Crystal & Space group & System & Method & Remark & Result \\
\hline
Ba7Ti2Nb4O21 & R-3m & - & ML-DFT (r2SCAN) & - & vibrational Helmholtz free energy at 1000 K -260 meV/atom \\
Zn4B6O12Te & I-43m & - & ML-DFT (r2SCAN) & - & r2SCAN gap without SOC 5.08 eV \\
Ba2SmReO6 & Fm-3m & - & ML-DFT (r2SCAN) & - & imaginary part of the dielectric constant due to interband transitions at 5 eV 2.78 \\
Bi2MnO4 & P21/c & - & ML-hybrid DFT (HSE06) & - & predicted minimum direct band gap 2.64 eV \\
Y6TiP3S2 & C2/m & - & ML-DFT (r2SCAN) & - & 11 component of the elastic stiffness tensor in Voigt notation 164 GPa \\
NaBa3Y(PO4)3F & P-3 & - & ML-DFT (r2SCAN) & - & Debye sound velocity vD 3.16 km/s \\
Y4Hf2Ag3Pd15 & P-4m2 & - & ML-DFT (r2SCAN) & - & 33 component of the elastic stiffness tensor in Voigt notation 196 GPa \\
Tm15Pd16Fe17 & F-43m & - & ML-DFT (r2SCAN) & 4f moments left out & saturation magnetisation μ_0M_s 0.563 T \\
MnNi2Zn & P4/mmm & - & ML-DFT (r2SCAN) & - & shear-wave speed cs 3.09 km/s \\
In0.0625Al0.9375As/InP on a (110) InP substrate & - & - & ML-HSE06+SOC & - & predicted Eg(InP) 1.37 eV \\
Lu2CdO4 & P-3m1 & - & ML-DFT (r2SCAN) & - & E_coh 6.01 eV per atom \\
Tl3Ni4I2Br9 & I-43m & - & ML-r2SCAN+U+rVV10 & - & Ranganathan–Ostoja-Starzewski anisotropy index 0.41 \\
Nb2IrTe6 & C2/m & - & ML-r2SCAN+rVV10 & - & Debye sound velocity vD 1.77 km/s \\
BaEuHgSb & P21 & - & ML-r2SCAN+rVV10 shifted to the HSE06 gap & - & predicted absorption onset relative to the band gap 0.135 eV \\
TaC(100) [Fm-3m] on an Au(111) [Fm-3m] substrate, coincidence cell 3 & - & - & ML-r2SCAN+rVV10 & - & Φ(TaC) − Φ(Au) -1.60 eV \\
Be3B2O3N2 & R3m & at 300 K & ML-DFT (r2SCAN) & - & median τ of heat-carrying phonons 14.6 ps \\
rubidium metaarsenite (RbAsO2) & Pbcm & - & ML-DFT (r2SCAN) & - & optical reflectivity at photon energies below Eg 0.0672 \\
BaCeO3(010) [Pnma]/AgAlTe2(101) [I-42d] interface & - & - & ML-r2SCAN+rVV10 with HSE06 band edges & - & band offset CBM(BaCeO3) − CBM(AgAlTe2) 0.44 eV \\
WCo9Zn2 & P4/mmm & - & ML-DFT (r2SCAN) & - & maximum plasma frequency 3.91 eV \\
Y5Ta2O12 & Pna21 & - & ML-DFT (r2SCAN) & - & vibrational Helmholtz free energy at 600 K -55 meV/atom \\
TaNb2O3 & P-6m2 & - & ML-DFT (r2SCAN) & - & imaginary part of the dielectric constant due to interband transitions at 5 eV 6.92 \\
CaZn9Sb3F11 & P2/m & - & ML-DFT (r2SCAN) & - & Debye temperature θD 253 K \\
Mn2Ir3O8 & P63mc & - & ML-r2SCAN+U and HSE06 & - & position of the strongest infrared absorption band 494 cm^-1 \\
MnTaZn4 & F-43m & - & ML-DFT (r2SCAN) & - & transport spin polarization -15 % \\